Y₉Ti₆Zn₃Ir₅Se₂ (space group Pmmn) by ML-DFT (r2SCAN) → Debye temperature 284 K
YCoSi₃Ge₃ (space group C2/m) by ML-DFT (r2SCAN) → Debye temperature 439 K